Machine-learning estimates, not calculations

Task: estimate the ML-estimated r2SCAN+rVV10 result for pyrite-type PtAs2(100)/hexagonal YCuO2(11-22).
Answer: work of separation W_sep 1.17 J/m2

Q: What does ML-estimated r2SCAN+rVV10 give for Pnma Cr3C2(101) on Pnma Sr2Sn(101) (remark: this method failed a lab check: work of separation)?
A: The work of separation W_sep is 2.15 J/m2.

Task: estimate the ML-estimated r2SCAN+rVV10 result for the Al(111)–LaScO3(100) interface (remark: this method failed a lab check: a work of adhesion's change between two substrates).
Answer: work of separation W_sep 1.27 J/m2

Q: What does ML-estimated r2SCAN+rVV10 give for β-Co(100)/cubic ThN(111)?
A: The work of separation W_sep is 4.16 J/m2.

Task: estimate the ML-estimated r2SCAN+rVV10 result for orthorhombic HfSi(210)/pyroxene-type BiGaO3(001) (remark: this method failed a lab check: work of separation).
Answer: work of separation W_sep 1.41 J/m2

Task: estimate the ML-estimated r2SCAN+rVV10 result for R-3m RbLaS2(10-11) on P3121 Se(10-10).
Answer: work of separation W_sep 0.31 J/m2

Q: What does ML-estimated r2SCAN+rVV10 give for wolframite-type ZnWO4(110)/cubic BeSe(110)?
A: The work of separation W_sep is 0.78 J/m2.

Q: What does ML-estimated r2SCAN+rVV10 give for the Ag(001)–TiO2-terminated BaTiO3(001) interface (remark: this method failed a lab check: a work of adhesion's change between two substrates)?
A: The work of separation W_sep is 1 J/m2.

Q: What does ML-estimated r2SCAN+rVV10 give for cubic LaMg2(100)/hexagonal TiB2(10-12)?
A: The work of separation W_sep is 3.58 J/m2.

Task: estimate the ML-estimated r2SCAN+rVV10 result for B3 AlSb(110)/cubic BaSe(100).
Answer: work of separation W_sep 0.35 J/m2

Q: What does ML-estimated r2SCAN+rVV10 give for tetragonal NbTe4(110)/cubic SiGe(110) (remark: this method failed a lab check: work of separation)?
A: The work of separation W_sep is 1.11 J/m2.

Q: What does ML-estimated r2SCAN+rVV10 give for cubic NdB6(111)/cubic LaSe(100)?
A: The work of separation W_sep is 1.21 J/m2.

Task: estimate the ML-estimated r2SCAN+rVV10 result for rhombohedral PdCoO2(0001)/tetragonal CuGaTe2(110) (remark: this method failed a lab check: work of separation).
Answer: work of separation W_sep 2.56 J/m2

Q: What does ML-estimated r2SCAN+rVV10 give for orthorhombic Sr2SnS4(010)/orthorhombic Ca2Si(001)?
A: The work of separation W_sep is 1.03 J/m2.

Q: What does ML-estimated r2SCAN+rVV10 give for rhombohedral LaCuO2(01-12)/tetragonal RbN3(100)?
A: The work of separation W_sep is 0.75 J/m2.

Q: What does ML-estimated r2SCAN+rVV10 give for the In(101)–YTaO4(010) interface (remark: this method failed a lab check: a work of adhesion's change between two substrates)?
A: The work of separation W_sep is 0.44 J/m2.

Task: estimate the ML-estimated r2SCAN+rVV10 result for cubic ZrRh3(100)/cubic CsCl(110) (remark: this method failed a lab check: work of separation).
Answer: work of separation W_sep 0.7 J/m2

Q: What does ML-estimated r2SCAN+rVV10 give for Chevrel-phase Mo3Te4(01-12)/cubic Ge(111) (remark: this method failed a lab check: work of separation)?
A: The work of separation W_sep is 0.84 J/m2.

Task: estimate the ML-estimated r2SCAN+rVV10 result for F-43m BAs(111)A on Pnma SrZnO2(001).
Answer: work of separation W_sep 2.67 J/m2

Q: What does ML-estimated r2SCAN+rVV10 give for the K(110)–LaPO4(001) interface (remark: this method failed a lab check: a work of adhesion's change between two substrates)?
A: The work of separation W_sep is 0.61 J/m2.

Q: What does ML-estimated r2SCAN+rVV10 give for zircon-type ThSiO4(100)/orthorhombic LiC(101)?
A: The work of separation W_sep is 0.59 J/m2.

Q: What does ML-estimated r2SCAN+rVV10 give for the Pb(001)–YB6(111) interface (remark: this method has passed no lab check, and failed one on pairs that react)?
A: The work of separation W_sep is 0.71 J/m2.

Task: estimate the ML-estimated r2SCAN+rVV10 result for the Nb(110)–SrF2(110) interface (remark: this method failed a lab check: a work of adhesion's change between two substrates).
Answer: work of separation W_sep 0.67 J/m2

Task: estimate the ML-estimated r2SCAN+rVV10 result for WC-type ZrTe(10-10)/trigonal Er2O2Se(0001) (remark: this method failed a lab check: work of separation).
Answer: work of separation W_sep 0.38 J/m2